Values estimated by a neural network for possibly hypothetical materials.

When orthorhombic intermetallic Pd$_{4}$InSn$_{3}$ in Pmmm is calculated with ML-DFT-r2SCAN, the plasma frequency is 6.1 eV. We ran ML-DFT-r2SCAN on monoclinic palladium indium boride (Pd$_{6}$In$_{2}$B) in P2$_{1}$/m and found that its plasma frequency is 4.3 eV. When orthorhombic intermetallic LaAgAu in Imm2 is calculated with ML-DFT-r2SCAN, the plasma frequency is 4.0 eV. We ran ML-DFT-r2SCAN on orthorhombic CuGe$_{2}$As$_{3}$ in Imm2 and found that its plasma frequency is 1.3 eV.